compound	symmetry	system	theory	remark	result
HgCdTe2(001) (P-4m2) [zincblende (100)] covered by RbPrSe2(10-14) (R-3m)	-	-	ML-r2SCAN+rVV10 with HSE06 band edges	4f levels left out	ΔEv (RbPrSe2 relative to HgCdTe2) -0.74 eV
monolayer SnSe2 on Al(111)	-	-	ML-r2SCAN+rVV10 with HSE06 band edges	this method failed a lab check	barrier height ΦBn 0.43 eV
CaCdSbI	P1	-	ML-HSEsol	-	estimated bandgap energy 1.67 eV
Mn2Zn3Mo2O8	Pm-3m	-	ML-r2SCAN+U	-	me* 0.39 m₀
fcc magnesium metal	-	neutral vacancy, Mg-rich regime	ML-DFT (r2SCAN)	-	defect formation enthalpy ΔHf 0.86 eV
Pbam Pb3O4(100) on I-42d SiO2(001), fit 2	-	-	ML-r2SCAN+rVV10	this method failed a lab check	ideal work of separation 1.83 J m-2
K32FeO34	P-421m	-	ML-r2SCAN+U+rVV10	-	G-modulus 17.2 GPa
(110) Ba2AgAs surface	Fm-3m	-	ML-r2SCAN+rVV10	-	surface energy σ 0.61 J m-2